Rough figures, taken from calculations and perturbed at random.

Using approximate hybrid DFT (HSE06), we find that the metastable (−2/−3) defect level above the top of the valence band for a complex of Hf-site In and Hf-site Sn in monoclinic HfO2 is 5.0 eV.
At the approximate hybrid DFT (HSE06) level, the complex binding energy (positive means attraction) for Fermi level at the valence band maximum for a complex of Ga-site Si and Ga-site Zn in cubic GaP is about 0.18 eV.
Estimated upper limit of the migration energy for three-dimensional diffusion for diffusion of N-site P via N vacancies in β-Si3N4 (singly positive) (remark: At the highest saddle the closed shell isn't the lowest electronic state) (approximate DFT (r2SCAN)): 4.9 eV.
Checked the approximate hybrid DFT (HSE06) highest saddle-point energy for solute jumps for diffusion of Al-site Zr via Al vacancies in zincblende AlAs (doubly negative) and got 0.5 eV.
The approximate PBE0 result for the complex binding energy (positive means attraction) for Al_{B}[0] + Mg_{B}[+1] ⇌ (Al_{B}–Mg_{B})[+1] of a complex of B-site Al and B-site Mg in hexagonal BN (remark: Al_B–Mg_B(+1) has rearranged away from the named sites) is 0.63 eV.
Property: ΔE_m for migration in the (0 0 1) plane; system: Li hopping between interstitial positions in hexagonal BN (singly positive); approximate hybrid DFT (HSE06) value: about 0.6 eV.
The table lists the approximate hybrid DFT (HSE06) interface segregation energy with respect to a bulk-like site in Si0.5Ge0.5 for O as an interstitial at the interface of Si0.5Ge0.5 on Si(110) (1.19×10¹⁴ per cm²) (remark: the alloy is an ordered stand-in) as about 0.05 eV.
In approximate hybrid DFT (HSE06), the complex binding energy (positive means attraction) for Fermi level at the conduction band minimum associated with a complex of Ga-site Hf and O-site S in β-Ga2O3 (C2/m, #12) is about -0.3 eV.
Next is ML PdSe2 in contact with Cr (110) (remark: the sheet didn't stay whole), where approximate r2SCAN+rVV10 puts the unrelaxed work of adhesion at about 5.10 J/m^2.
System: Se in a void of the film (site 1, with 1 Ti and 7 Si as neighbours) at a contact of amorphous Ti0.50Si0.50 on Si, wide sample 6; functional: approximate r2SCAN (VASP, relaxed); electron injection barrier shift: -0.13 eV.
Applied to interfacial As-site C in the Al0.25Ga0.75As/GaAs(001) heterostructure (1.56×10¹⁴ per cm²), approximate hybrid DFT (HSE06) gives the energy change on moving the impurity from the interior of GaAs to the interior of Al0.25Ga0.75As as about -0.18 eV.
Applied to Pb solute in Au at 650 K, approximate DFT (r2SCAN) gives the intergranular segregation free energy as -0.6 eV.
When a complex of Hf-site Lu and Hf-site Y in monoclinic HfO2 is treated with approximate hybrid DFT (HSE06), the metastable (0/−1) defect level above the top of the valence band is about 1.17 eV.
Approximate DFT (r2SCAN) puts the (+3/+1) defect level above the top of the valence band for Ge on Zr's site next to N on O's site in monoclinic ZrO2 (P21/c) at 0.87 eV.
For monolayer W0.5Mo0.5Se2 stacked on monolayer WTeS, we find the approximate r2SCAN+rVV10 with HSE06 band edges conduction band lineup (Mo0.5W0.5Se2 measured from WTeS) to be 0.96 eV.
Note on diffusion of O-site S via O vacancies in θ-Al2O3 (doubly positive): highest saddle-point energy for solute jumps with approximate hybrid DFT (HSE06) is 1.04 eV.
